Surrogate-model predictions

ML-estimated r2SCAN+rVV10 gives a Pm-3m YMg (110)/P4/mbm Mo3B2 (201) junction a W_sep of 3.25 J m⁻².

ML-estimated r2SCAN+rVV10 predicts that the Ba (110)–Mo2N (100) interface (remark: this method has passed no lab check, and failed one on pairs that react) has a W_sep of 1.69 J m⁻².

ML-estimated r2SCAN+rVV10 gives a P4mm BaTiO3 (100)/Pnma SrZnO2 (001) junction a W_sep of 1.92 J m⁻².

ML-estimated r2SCAN+rVV10 gives a Pm-3m NdZn (100)/P2_12_12 Pd7Se4 (010) junction a W_sep of 3.33 J m⁻².

ML-estimated r2SCAN+rVV10 predicts that Imm2 Cu2SnTe3(121) on I41/amd Sn(100) has a W_sep of 0.7 J m⁻².

ML-estimated r2SCAN+rVV10 predicts that Fm-3m Fe3Al(100) on P6422 TaSi2(0001) has a W_sep of 4.49 J m⁻².

ML-estimated r2SCAN+rVV10 gives I4/mcm Mo2B(101) on Fd-3m C(111) (remark: this method failed a lab check: work of separation) a W_sep of 5.79 J m⁻².

ML-estimated r2SCAN+rVV10 predicts that a P4/mmm CoPt (100)/I4/mcm W2B (211) junction has a W_sep of 5.41 J m⁻².